- rhombohedral Cd2PI (R-3m): ML-r²SCAN+rVV10 (remark: without LO-TO splitting) ω_max(Γ) 315 cm⁻¹